# Approximate values from a learned model (not calculations)

When SbSc in Fm-3m is calculated with ML-r²SCAN+rVV10, from the Fermi surface, the mean plasma frequency is 2.82 eV.
When Li2Al6CuRh6Au5 in Pmmn is calculated with ML-DFT-r2SCAN, the plasma frequency is 4.44 eV.
When Sc4Ti2C2Se3N in Cccm is calculated with ML-DFT-r2SCAN, the plasma frequency is 2.29 eV.
When Y3Nb11ReB22As19 in C2/m is calculated with ML-DFT-r2SCAN, the plasma frequency is 2.11 eV.
When Hf2Pt9Cd in P4/mmm is calculated with ML-DFT-r2SCAN, the plasma frequency is 3.72 eV.
We ran ML-DFT-r2SCAN on FeRhPt3 in Cmcm and found that its plasma frequency is 4.37 eV.
When Li2CuP in P63/mmc is calculated with ML-DFT-r2SCAN, the plasma frequency is 2.26 eV.
When Y2NiPt4Si3 in P-4m2 is calculated with ML-DFT-r2SCAN, the plasma frequency is 3.78 eV.